These calculated values have been blurred a little, so none is exact

formula	space group	case	functional	remark	result
Ga2O3	C2/m	Ta migration by the interstitial mechanism, β-phase, charge +5	approximate DFT-r2SCAN	In r2SCAN a form with the displaced host atom further from the guest, or the host further rearranged, lies up to 0.3 eV below the lowest compact form; The r2SCAN search in 240 sites also met a path whose top is at only about 1.6 eV	[0 1 0] migration barrier 1.77 eV
A-type La₂O₃	-	complex formed by substitutional Hf on the La site and substitutional Hf on the La site	approximate DFT-HSE06	a level of Hf_La(0) may be missing	binding energy E_b for neutral pair from neutral constituents (energy released on pairing) 1.11 eV
baddeleyite-type HfO₂	-	complex formed by substitutional N on the O site and substitutional Mg on the Hf site	approximate DFT-HSE06	-	ε(-3/0) − E_v 2.59 eV
wurtzite BeO	#186	complex formed by substitutional B on the Be site and substitutional B on the Be site	approximate DFT-HSE06	-	binding energy E_b for neutral pair from neutral constituents (energy released on pairing) 2.57 eV
baddeleyite (O₂Zr)	-	complex formed by substitutional Nb on the Zr site and substitutional La on the Zr site	approximate DFT-HSE06	-	binding energy E_b for (La_Zr-Nb_Zr)′′ from La_Zr′ + Nb_Zr′ (energy released on pairing) -0.2 eV
zincblende GeSi	#216	complex formed by a F interstitial and substitutional B on the Si site, modeled as an ordered alloy	approximate DFT-HSE06	B_Si–F_i(0) can rearrange into a lower defect; B_Si–F_i can rearrange into a lower defect; B_Si(-1) can rearrange into a lower defect; F_i can rearrange into a lower defect	binding energy E_b for neutral pair from neutral constituents (energy released on pairing) 1.34 eV
Si	-	complex formed by a C interstitial and substitutional Au	approximate DFT-HSE06	Au_Si–C_i(-1) can rearrange into a lower defect; Au_Si–C_i can rearrange into a lower defect	binding energy E_b for E_F = E_v + E_g/2 (energy released on pairing) 1.24 eV
alpha-Al2O3	R-3c	N on O's site next to a vacancy of Al	approximate DFT-HSE06	N_O–v_Al can rearrange into a lower defect	ε(-3/-1) − E_v 3.73 eV